Rough figures, taken from calculations and perturbed at random

crystal  space group  system  functional  remark  result
α-GaN  -  Cd on the Ga site beside a B_Ga substitution  approximate HSE06  -  transition level for 0/-1 relative to the VBM 1.27 eV
α-Al2O3  R-3c  complex of C on the Al site and Ge replacing an Al atom  approximate HSE06  C_Al–Ge_Al(-4) can rearrange into a lower defect; C_Al–Ge_Al(-4) has rearranged away from the named sites; the host may rearrange around C_Al–Ge_Al(-4); C_Al–Ge_Al(-4) may not be converged; C_Al–Ge_Al(-6) has rearranged away from the named sites; some electrons of C_Al–Ge_Al(-6) may be the host's own; C_Al–Ge_Al(-6) may not be converged  ε(-4/-6) − E_V 7.33 eV